These calculated values have been blurred a little, so none is exact.

Modelling the boron dopant replacing silicon at site 1 of atomic plane 5 (coordinated by 4 Si) at the interface between silicon and amorphous Ti0.50Si0.50, sample 5 with approximate r2SCAN (Ansatz, on VASP's structure), one finds that the n-SBH change is 0.78 eV.
At the approximate r2SCAN (Ansatz, on VASP's structure, k points: 4) level, the n-SBH change for B for Si in plane 2 (site 1, with 4 Si as neighbours) at a contact of amorphous Ti0.50Si0.50 on Si, sample 23 is about 0.04 eV.
In this work, the n-SBH change for Ga for Si in plane 2 (site 3, with 2 Ge and 2 Si as neighbours) at a contact of amorphous Ti0.50(Si,Ge)0.50 on Si0.5Ge0.5, wide sample 6 at the approximate r2SCAN (Ansatz, on VASP's structure) level is about 0.20 eV.
In the approximate HSE06 + spin-orbit coupling description of As for Si in plane 1 (site 3, with 4 Co and 2 Si as neighbours) at a contact of amorphous Co0.50Si0.50 on Si, sample 2, the n-SBH change is -0.3 eV.
Note that the approximate r2SCAN (VASP, unrelaxed) n-SBH change for the P-on-Ge defect in atomic layer 3 (site 2, next to 3 Ge and 1 Si atoms) of the Si0.5Ge0.5/amorphous Ni0.50(Si,Ge)0.50 junction, sample 3 is about -0.35 eV.
Next is Ga for Si in plane 2 (site 3, with 2 Ge and 2 Si as neighbours) at a contact of amorphous Ti0.50(Si,Ge)0.50 on Si0.5Ge0.5, wide sample 6, where approximate HSE06 (VASP, unrelaxed) puts the n-SBH change at about 0.10 eV.
The approximate r2SCAN (VASP, relaxed) value of the n-SBH change for the indium dopant replacing silicon at site 4 of atomic plane 2 (coordinated by 4 Si) at the interface between silicon and amorphous Ti0.50Si0.50, sample 8 is 0.12 eV.
The n-SBH change obtained with approximate HSE06 + spin-orbit coupling for an amorphous Ti0.62(Si,Ge)0.38 contact to Si0.5Ge0.5 with P replacing Ge at film site 1 (neighbors: 3 Ti + 2 Si, sample 1) is -0.08 eV.
For the Sb dopant occupying Si site 2 in layer 5 of an amorphous Ni0.50(Si,Ge)0.50 contact to Si0.5Ge0.5 (3 Ge and 1 Si nearest neighbors, sample 4), approximate r2SCAN (VASP, relaxed, k points: 4, spin orbit: False) gives the n-SBH change as -1.0 eV.
If you need the n-SBH change for Sb substituting for Si in the film (site 22, 5 Ti and 2 Si neighbors) of the amorphous Ti0.50Si0.50/Si contact (wide sample 6), approximate r2SCAN (Ansatz, on VASP's structure, spin orbit: False) gives 0.0 eV.
Going by approximate r2SCAN (Ansatz, unrelaxed), the n-SBH change for the selenium dopant replacing silicon at site 1 of atomic plane 2 (coordinated by 4 Si) at the interface between silicon and amorphous Ti0.50Si0.50, sample 20 should be -0.65 eV.
